Neither calculated nor measured, every value below is a machine-learned model's estimate of what the named method would find. Some random noise has been added.

As for a nearest-neighbor Si(N)–Oᵢ pair in gallium nitride, the pair binding energy (neutral pair from neutral constituents, > 0 is attractive) with estimated HSE06 comes out at about 2.8 eV.
According to estimated r2SCAN+rVV10, the relaxed work of separation (impurity left on the energetically preferred surface) for an interface holding an amount of N equivalent to 0.21 ML between TiN(001) and NiGe(210) (remark: this method has passed no lab check, and failed one on pairs that react) equals 2.1 J m⁻².
We report the estimated HSE06 total complex binding energy (summed formation energies of the neutral constituents minus that of the neutral cluster) for the dopant-decorated vacancy Zn2AsV in diamond-cubic Ge (Fd-3m) as 3.6 eV.
What does estimated r2SCAN give for the interfacial segregation energy of the vanadium interstitial at the interface between a-Y$_{0.6}$B$_{0.4}$O$_{1.5}$ and Si(001) (remark: an idealized interface; a learned potential made the glass)? -0.04 eV.
